Machine-learned estimates follow: all values approximate what the named method would give, and none is a calculation or measurement. Some random noise has been added.

If you need the relaxed work of separation (impurity left on the energetically preferred surface) for Ta(110) deposited over N at 8.7 atoms per nm² on Ta2O5(100) (remark: this method failed a lab check: a work of adhesion's change between two substrates), ML-estimated r2SCAN+rVV10 gives 1.97 J m-2.
Based on ML-estimated r2SCAN, the relaxed work of separation (impurity left on the energetically preferred surface) for the Pt(001)/PdCoO2(01-12) boundary decorated with 5.8e14 Al atoms per square centimetre (remark: not checked against measurements) is estimated at 2.21 J m-2.
The interfacial work of separation obtained with ML-estimated r2SCAN+rVV10 for Al3Sc(111) on TiSi(001) with Cl impurities at 9.2e14 cm⁻² trapped beneath the film (remark: this method has passed no lab check, and failed one on pairs that react) is 1.03 J m-2.
Question: For the Pd(001)/β-silicon nitride-type Si3N4(0001) boundary decorated with Cl at a dose of 1.3e15 cm^-2 (remark: not checked against measurements), what is the relaxed adhesion energy (work per area to split the interface, minimized over which surface keeps the impurity) in ML-estimated r2SCAN? Answer: 1.21 J m-2.
